Estimated by a model fitted to DFT

When gallium substituting for carbon beside arsenic substituting for silicon in 4H-SiC is calculated with ML-predicted HSE06 (remark: shallow levels aren't counted), the transition level below conduction band (+2/+1) is 3.02 eV.
We ran ML-estimated HSE06 on fluorine in place of one oxygen atom paired with tellurium at an oxygen site in anatase TiO2 (I41/amd) and found that its binding energy (attraction positive) for F_O(+1) + Te_O(+2) → F_O–Te_O(+3) is 0.07 eV.
We ran surrogate HSE06 on a Lu atom occupying a Hf site next to a K_i interstitial in monoclinic HfO2 and found that its pair binding energy (Lu_Hf(-1) + K_i(+1) → Lu_Hf–K_i(0)) is 0.35 eV.
We ran ML-predicted r2SCAN on the interstitial Te atom, q = +2 in quartz-type GeO2 and found that its migration energy is 0.92 eV.
When an interstitial Be atom next to an extra Ni atom between lattice sites in bixbyite Y2O3 is calculated with surrogate HSE06 (remark: shallow levels aren't counted), the +3/+2 thermodynamic level (from VBM) is 2.36 eV.
We ran ML-predicted HSE06 on the 1NN complex of a single Sr atom replacing Zr with the Fe_Zr substitutional defect in monoclinic ZrO2 (P21/c) (remark: shallow levels aren't counted) and found that its 0/-1 thermodynamic level (from VBM) is 1.15 eV.
We ran ML-HSE06 on substitutional Zr on the Si sublattice next to a H atom at an interstitial site in beta-Si3N4 (remark: shallow levels aren't counted) and found that its ε(-1/-2) referenced to the valence band edge is 5.16 eV.
We ran ML-estimated HSE06 on a Cl atom occupying an O site paired with a V_O vacancy in bixbyite In2O3 (Ia-3) and found that its pair binding energy at total charge +1 is -0.05 eV.